Crystal, Theory, Remark, Unrelaxed work of separation [J/m²]
Ta3Nb on amorphous HfO2 with 7 O/nm² between them, ML-r²SCAN, a learned potential made the glass, 3.02
Be3Ta/ZrO2 gate stack, ML-r²SCAN, a learned potential made the glass, 3.48
Bi3Co on amorphous SiO2, ML-r²SCAN, a learned potential made the glass, 0.04
Ga3W/Al2O3 gate stack, ML-r²SCAN, a learned potential made the glass, 0.64
"crystalline Ir3Cu/HfO2 gate stack, with 4.5 interfacial O atoms per nm²", ML-r²SCAN, a learned potential made the glass, 1.80
"crystalline Be3Ni/HfO2 gate stack, with 7 interfacial O atoms per nm²", ML-r²SCAN, a learned potential made the glass, 3.65
"Mg3Ba/Al2O3 gate stack, with 4.5 interfacial O atoms per nm²", ML-r²SCAN, a learned potential made the glass, 2.25
"crystalline W3AlN4/Al2O3 gate stack, with 4.5 interfacial O atoms per nm²", ML-r²SCAN, a learned potential made the glass, 4.02
"CrTi/Al2O3 gate stack, with 4.5 interfacial O atoms per nm²", ML-r²SCAN, a learned potential made the glass, 2.86
crystalline MoW/HfSiO4 gate stack, ML-r²SCAN, a learned potential made the glass, 1.66
crystalline NbRuN2 on amorphous Al2O3, ML-r²SCAN, a learned potential made the glass, 1.54
Hf3Mn/ZrO2 gate stack, ML-r²SCAN, a learned potential made the glass, 4.28
crystalline Ir3TaN4/HfO2 gate stack, ML-r²SCAN, a learned potential made the glass, 1.85
Mg3Be/ZrO2 gate stack, ML-r²SCAN, a learned potential made the glass, 2.13
Nb3Ba/Al2O3 gate stack, ML-r²SCAN, a learned potential made the glass, 1.94
LaTi/HfO2 gate stack, ML-r²SCAN, a learned potential made the glass, 3.21